Q: What does ML-r2SCAN+rVV10 give for a-Sn0.59Ti0.23Zr0.09W0.09O2.09 (remark: a learned potential made the glass)?
A: The density ρ is 5.98 g/cc.

Task: estimate the ML-r2SCAN+rVV10 result for a-Ca0.58Al0.17Nb0.17Zr0.08O1.42 (remark: a learned potential made the glass).
Answer: density ρ 3.59 g/cc

Task: estimate the ML-r2SCAN+rVV10 result for amorphous Ge34Sb12S54 (remark: a learned potential made the glass).
Answer: density ρ 3.67 g/cc

Task: estimate the ML-r2SCAN+rVV10 result for a-Ge0.27Si0.4Se0.33 (remark: a learned potential made the glass).
Answer: density ρ 3.88 g/cc

Q: What does ML-r2SCAN+rVV10 give for a-Nb0.67As0.2Se0.13 (remark: a learned potential made the glass)?
A: The density ρ is 7.53 g/cc.

Task: estimate the ML-r2SCAN+rVV10 result for a-Zn0.17Te0.79Se0.04 (remark: a learned potential made the glass).
Answer: density ρ 5.58 g/cc

Q: What does ML-r2SCAN+rVV10 give for a-In0.35Ga0.33Te0.32 (remark: a learned potential made the glass)?
A: The density ρ is 5.90 g/cc.

Task: estimate the ML-r2SCAN+rVV10 result for a-Hf0.82La0.11Al0.07O1.91 (remark: a learned potential made the glass).
Answer: density ρ 8.75 g/cc

Q: What does ML-r2SCAN+rVV10 give for amorphous Ni67B26P7 oxide (remark: a learned potential made the glass)?
A: The density ρ is 4.22 g/cc.

Q: What does ML-r2SCAN+rVV10 give for a-Al0.85Ti0.12Hf0.03O1.575 (remark: a learned potential made the glass)?
A: The density ρ is 3.56 g/cc.

Q: What does ML-r2SCAN+rVV10 give for a-B0.77Bi0.23O1.5 (remark: a learned potential made the glass)?
A: The density ρ is 4.25 g/cc.

Q: What does ML-r2SCAN+rVV10 give for a-Sr0.43Al0.39Ta0.15Si0.03O1.45 (remark: a learned potential made the glass)?
A: The density ρ is 4.59 g/cc.

Task: estimate the ML-r2SCAN+rVV10 result for amorphous Si61Fe20P19 oxide (remark: a learned potential made the glass).
Answer: density ρ 2.62 g/cc

Q: What does ML-r2SCAN+rVV10 give for a-Sn0.45Ga0.36In0.19O1.72 (remark: a learned potential made the glass)?
A: The density ρ is 6.28 g/cc.

Task: estimate the ML-r2SCAN+rVV10 result for a-Sc0.52Y0.48O1.5 (remark: a learned potential made the glass).
Answer: density ρ 4.54 g/cc

Task: estimate the ML-r2SCAN+rVV10 result for a-In0.6Zr0.21Y0.19O1.605 (remark: a learned potential made the glass).
Answer: density ρ 6.21 g/cc